Learned estimates of DFT results.

| formula | symmetry | case | theory | remark | result |
|---|---|---|---|---|---|
| BaSnTeO6 | P-31c, No. 163 | T = 300 K | ML-r2SCAN | - | κL (isotopically pure) 6 W/(m·K) |
| SrB3O4(OH)3 | C2, No. 5 | - | ML-r2SCAN | - | effective hole mass 6 mₑ |
| Ca3Zn3Te2O12 | Ia-3d, No. 230 | Li_Ca defect | ML-DD-RSH-CAM | further charges may be stable | acceptor ionization energy (-1/0) 2.2 eV |
| cubic Ag2O(100)/cubic SrTiO3(100) interface, lattice match 2 | - | - | ML-r2SCAN+rVV10 | this method failed a lab check | work of interfacial separation 1.7 J m⁻² |
| BaCa3Sb2O | I4mm | - | ML-r2SCAN and r2SCAN+rVV10 | - | high-frequency relative permittivity 7.7 |
| SrC4N2H4Cl2 | C2/m | - | ML-r2SCAN+rVV10 | without LO-TO splitting | highest Γ-point phonon frequency 3501 1/cm |
| V3Sn/Si(110) contact | - | - | ML-r2SCAN | - | specific interfacial energy 0.3 J m⁻² |
| Ba2Pd6GaSi | C2/m, No. 12 | - | ML-r2SCAN | - | plasma energy 3.0 eV |
| Fe3InO6(010) slab | Cm, No. 8 | from the bulk band edges | ML-HSE06 | - | valence band maximum below the vacuum level 7.1 eV |
| Nb3Se5 | P1, No. 1 | - | ML-r2SCAN | - | plasma energy 0.7 eV |
| Al8Cr5SiNiIr | Pnma, No. 62 | iridium hopping between interstitial positions, path: the easiest | ML-r2SCAN on a learned potential's paths | - | migration barrier Em 1.4 eV |
| Zr | P6/mmm, No. 191 | single gallium impurity atom | ML-r2SCAN | - | solution energy relative to the elemental solute -0.8 eV |
| Bi3GaSb4 | P-43m, No. 215 | bismuth hopping between interstitial positions, ion charge: 3, path: the easiest | ML-r2SCAN+rVV10 on a learned potential's paths | - | migration barrier Em 0.4 eV |
| Na2H2P2O7 | Fddd, No. 70 | - | ML-PBE0 | without LO-TO splitting | highest Γ-point phonon frequency 2721 1/cm |
| Fm-3m PbSe(110) on P-3m1 CaMg2Sb2(0001) | - | - | ML-r2SCAN+rVV10 | this method failed a lab check | work of interfacial separation 0.7 J m⁻² |
| cubic GaP(111)B with a rhombohedral La4Ti3O12(10-14) overlayer, lattice match 2 | - | - | ML-r2SCAN+rVV10 with HSE06 band edges | - | valence band offset of the film with respect to the substrate -2.8 eV |